Surrogate-model predictions

| formula | symmetry | system | theory | remark | result |
|---|---|---|---|---|---|
| HfO2 | P21/c | O-site As with an adjacent O vacancy carrying total charge -1, monoclinic | ML-predicted r2SCAN | - | migration energy 3.25 eV |
| SiO2 | - | mobile interstitial B with charge 0, α-quartz | surrogate r2SCAN | - | migration barrier 2.28 eV |
| diamond cubic silicon | Fd-3m | complex of interstitial H and interstitial vanadium | ML-estimated HSE06 hybrid DFT | - | binding energy of the complex (positive = bound) for Fermi level at the conduction band minimum 1.69 eV |
| wurtzite GaN | - | Al substituting for Ga next to a La atom occupying a Ga site | estimated HSE06 | - | binding energy associated with Al_Ga(0) + La_Ga(0) → Al_Ga–La_Ga(0) 0.07 eV |
| 4H-SiC | - | complex of Al substituting for Si and a Na_i interstitial | ML-estimated HSE06 | - | binding energy with pair and constituents neutral 3.61 eV |
| β-Ga2O3 | - | interstitial Ni immediately neighbouring the Ti-on-Ga substitution | surrogate HSE06 | - | binding energy when E_F lies at the host's own trapped hole's level -0.86 eV |
| monoclinic ZrO2 | P21/c | complex of the O vacancy and a vacant O site | ML-estimated HSE06 | shallow levels aren't counted | thermodynamic -1/-2 level above the valence band 5.05 eV |
| bixbyite In2O3 | - | Hf atom occupying an In site paired with substitutional Na on the In sublattice | estimated HSE06 | shallow levels aren't counted | E(0/-1) − E_VBM 0.69 eV |
| θ-Al2O3 | - | Cl on O's site next to Nb on Al's site | ML-estimated HSE06 | - | binding energy for all-neutral constituents 1.54 eV |
| HfZrO4 | Pc | boron substituting for zirconium paired with an yttrium atom occupying a hafnium site, an ordered alloy | ML-predicted HSE06 | shallow levels aren't counted | ε(-2/-4) referenced to the valence band edge 5.5 eV |